compound  symmetry  method  modulus of rigidity [GPa]
VMn4Ga3  P4/mmm  ML-r2SCAN  55
Ce2Sc3Se5  R-3m  ML-r2SCAN  40.5
Al2BaH2Pd2Ta  C2  ML-r2SCAN  34.6
Nb11Al4Ni2Ir4Os2  P1  ML-r2SCAN  90
AuS2V  P63/mmc  ML-r2SCAN  47.4
GeMg4Te8  R-3m  ML-r2SCAN  16.2
BiI8O8Pr7  P4mm  ML-r2SCAN  16.8
Mg3Se2Te  Cmc21  ML-r2SCAN  15.9